Surrogate-model predictions

Task: estimate the ML-r2SCAN+rVV10 result for GaP(100)/NaLuS₂(101̄4).
Answer: interfacial work of separation 0.88 J m⁻²

Q: What does ML-r2SCAN+rVV10 give for SrPd₂(111)/NbSe₂(0001)?
A: The interfacial work of separation is 1.71 J m⁻².

Q: What does ML-r2SCAN+rVV10 give for Ir(001)/brookite-structured TiO₂(001) (remark: this method failed a lab check: a work of adhesion's change between two substrates)?
A: The interfacial work of separation is 1.41 J m⁻².

Task: estimate the ML-r2SCAN+rVV10 result for MoP(101̄1)/FeSi(110) (remark: this method failed a lab check: work of separation).
Answer: interfacial work of separation 3.55 J m⁻²

Task: estimate the ML-r2SCAN+rVV10 result for Fddd TiGe2(111) on Fm-3m ErAs(100).
Answer: interfacial work of separation 1.08 J m⁻²

Task: estimate the ML-r2SCAN+rVV10 result for Mg₃BN₃(101̄0)/t-ZrO₂(100).
Answer: interfacial work of separation 1.89 J m⁻²

Q: What does ML-r2SCAN+rVV10 give for PdGa(100)/SrZnF₄(001) (remark: this method failed a lab check: work of separation)?
A: The interfacial work of separation is 0.5 J m⁻².

Task: estimate the ML-r2SCAN+rVV10 result for Cr₃Si(110)/Nb₃Te₄(101̄0).
Answer: interfacial work of separation 3.01 J m⁻²

Q: What does ML-r2SCAN+rVV10 give for TiAl₃(112)/HfMo₂(110)?
A: The interfacial work of separation is 3.91 J m⁻².

Q: What does ML-r2SCAN+rVV10 give for LaCuO₃(112̄0)/Sc₂Se₃(001) (remark: this method failed a lab check: work of separation)?
A: The interfacial work of separation is 1.65 J m⁻².

Q: What does ML-r2SCAN+rVV10 give for V₂AlC(0001)/NdZn(111)?
A: The interfacial work of separation is 3.41 J m⁻².

Q: What does ML-r2SCAN+rVV10 give for KErTe₂(101̄4)/Ag₃PSe₄(010)?
A: The interfacial work of separation is 0.4 J m⁻².